Estimates, from a fitted model

For each compound: ML-estimated band gap [eV]; ML-estimated modulus of compression [gigapascals]
Sm0.9Cr0.1N 1.2 150
ZnS0.19Se0.81 2.7 67
CsNd0.4Sm0.6GeSe4 2.1 22
Be1 Ge1 Sb2 0.70 61
Ba2Cd0.25Zn0.75Se3 2.6 42
Sn0.03Hg0.97I2 2.4 14
CuZn0.2Cd1.8LaSe4 1.5 53
Ca2 Cu3 O2 Se2 1.7 70
F2 H8 N2 O2 Te16 1.4 22
Ba1 Cu4 Hg1 S3 Se3 0.8 61
CuFe0.96Mn0.04O2 1.3 150
Cl9 Se6 Sr6 Y1 Zn3 3.3 43
Hf1.2Ti0.8O4 3.6 170
Ge1 In2 Pb1 Se6 1.6 31
Cr1 Rb2 Se11 V2 0.9 19
C0.96O3.04H5N2 6.1 15
Te0.85Se0.15Al2 (P6/mmm) 1.2 44
Cu3 Ir2 Na1 O6 1.4 140
Ca2 Ge3 O8 4.9 150
Ge1.8Si0.2Sb2Te5 0.51 38
Cs1 S3 Sb1 Sr1 2.5 22
MoWSe3.76N0.24 1.4 50
Cs1 La1 S4 Si1 (P2_12_12_1) 4.0 24
Ag3 Li1 Se4 Ti1 (P-43m) 1.7 36
Cs1 P1 S4 Sr1 3.9 21
BaZrS0.9Se2.1 1.4 61
Cd0.69Hg0.31Se (F-43m) 0.8 51
Ca1 F4 H8 O4 Zn1 (P-1) 7.0 36
Al0.95Ga0.05Br 2.2 21
As2 K2 La2 S9 2.6 25
K5 O4 Sc1 3.5 42
Ge1 In6 Te10 0.9 27